Surrogate-model predictions

With ML-predicted r²SCAN+rVV10, we obtain for zirconium monosilicide (001) [Cmcm] on potassium phosphide (0001) [P6_3/mmc] (remark: this method failed a lab check: work of separation) an ideal work of separation (W_sep) of 0.69 J m-2.

Calculations on scandium diboride (10-11) [P6/mmm] on Nb5Se4 (110) [I4/m] with ML-predicted r²SCAN+rVV10 yield an ideal work of separation (W_sep) of 1.76 J m-2.

With ML-predicted r²SCAN+rVV10, we obtain for Ni3Sn4 (001) [C2/m] on lead telluride (100) [Fm-3m] (remark: this method failed a lab check: work of separation) an ideal work of separation (W_sep) of 0.87 J m-2.

Calculations on carbon (0001) [P6_3/mmc] on copper diselenide (001) [Pnnm] with ML-predicted r²SCAN+rVV10 yield an ideal work of separation (W_sep) of 0.28 J m-2.

Calculations on C2/c YNbO4(010) on C2/c ZrMo2O8(11-1) with ML-predicted r²SCAN+rVV10 yield an ideal work of separation (W_sep) of 1.59 J m-2.

With ML-predicted r²SCAN+rVV10, we obtain for nickel antimonide (10-11) [P6_3/mmc] on barium peroxide (001) [I4/mmm] (remark: this method failed a lab check: work of separation) an ideal work of separation (W_sep) of 1.25 J m-2.

Calculations on KErS2 (10-14) [R-3m] on aluminum phosphide (110) [F-43m] with ML-predicted r²SCAN+rVV10 yield an ideal work of separation (W_sep) of 0.7 J m-2.

With ML-predicted r²SCAN+rVV10, we obtain for LaCu2 (10-11) [P6/mmm] on Bi2Al4O9 (010) [Pbam] (remark: this method failed a lab check: work of separation) an ideal work of separation (W_sep) of 1.59 J m-2.

Calculations on P4/mmm FeNi(101) on C2/m TaAs2(10-1) with ML-predicted r²SCAN+rVV10 yield an ideal work of separation (W_sep) of 2.61 J m-2.

Calculations on Pmn21 Cu2MgSiS4(010) on R-3m KLaO2(0001) with ML-predicted r²SCAN+rVV10 yield an ideal work of separation (W_sep) of 0.3 J m-2.

Calculations on barium triselenide (100) [P-42_1m] on CaZnF4 (112) [I4_1/a] with ML-predicted r²SCAN+rVV10 yield an ideal work of separation (W_sep) of 0.69 J m-2.

Calculations on silver (110) [Fm-3m] on BaNbO3 (100) [Pm-3m] with ML-predicted r²SCAN+rVV10 yield an ideal work of separation (W_sep) of 1.29 J m-2.